Values estimated by a neural network for real and hypothetical materials (not simulated directly).

formula & symmetry & theory & m_h [m_0] \\
\hline
FeH3C4PO4 & Cc & ML-r2SCAN meta-GGA & 30.7 \\